Surrogate-model predictions

[ML-predicted r²SCAN+rVV10] P4/mmm MnIr(112) on P63/mmc WS2(0001) (remark: this method failed a lab check: work of separation): W_sep = 1.06 J/m2
[ML-predicted r²SCAN+rVV10] I41/amd Mo2N(100) on Pbca ZnSb(010) (remark: this method failed a lab check: work of separation): W_sep = 1.83 J/m2
[ML-predicted r²SCAN+rVV10] Cr3C2(001) (Pnma)/HoTl(100) (Pm-3m): W_sep = 3.7 J/m2
[ML-predicted r²SCAN+rVV10] IrO2(110) (P4_2/mnm)/BeO2H2(001) (P2_12_12_1) (remark: this method failed a lab check: work of separation): W_sep = 1.28 J/m2
[ML-predicted r²SCAN+rVV10] BiVO4(11-1) (C2/c)/SnSe2(0001) (P-3m1): W_sep = 0.3 J/m2
[ML-predicted r²SCAN+rVV10] I41/amd YSi2(101) on I4/mmm HfH2(112): W_sep = 2.03 J/m2
[ML-predicted r²SCAN+rVV10] Cmc21 WP2(010) on Fm-3m LuS(100): W_sep = 1.95 J/m2
[ML-predicted r²SCAN+rVV10] Au(111) (Fm-3m)/LaCuO3(10-14) (R-3c): W_sep = 1.29 J/m2
[ML-predicted r²SCAN+rVV10] TiAl(101) coating on VSi2(11−21) (C40 structure) (remark: this method has passed no lab check, and failed one on pairs that react): W_sep = 3.53 J/m2
[ML-predicted r²SCAN+rVV10] Pc Ag2ZnSiS4(010) on P63mc ZnO(10-10): W_sep = 0.71 J/m2
[ML-predicted r²SCAN+rVV10] Pnnm NiSb2(010) on Fm-3m Cu(100): W_sep = 1.87 J/m2
[ML-predicted r²SCAN+rVV10] InSe(0001) (R3m)/PbClF(001) (P4/nmm): W_sep = 0.19 J/m2